Approximate values from a learned model for real and hypothetical materials (not calculations):

When LaTa2Ni2 (010) in C2/m is calculated with ML-r²SCAN, the electron work function is 3.6 eV.

When TaW7Si16 (001) in I4/mmm is calculated with ML-r²SCAN+rVV10, the electron work function is 4.5 eV.

When Y3TiNi4 (100) in P2 is calculated with ML-r²SCAN, the electron work function is 3.0 eV.

When the (121) surface of DySnAl in Pnma is calculated with ML-r²SCAN, the electron work function is 4.0 eV.

When Sr6P2ON (100) in C2/m is calculated with ML-r²SCAN+rVV10, the electron work function is 2.8 eV.

We ran ML-r²SCAN on VZn2 (010) in Cmmm and found that its electron work function is 4.4 eV.

We ran ML-r²SCAN on ZrTa2Nb5 (103) in I4/mmm and found that its electron work function is 4.0 eV.

When Sr3MgAg6Pt2 (001) in I-4c2 is calculated with ML-r²SCAN+rVV10, the electron work function is 3.3 eV.

When Mg6AlIn3SiNi20 (11-20) in R3m is calculated with ML-r²SCAN, the electron work function is 4.2 eV.

We ran ML-r²SCAN+rVV10 on Cs6K6Na3Tl3Cl4 (110) in Cm and found that its electron work function is 1.9 eV.

When the (113) surface of Zr2InSb3 in P-4m2 is calculated with ML-r²SCAN, the electron work function is 4.4 eV.

We ran ML-r²SCAN on the (103) surface of NdGaO in P4/nmm and found that its electron work function is 3.0 eV.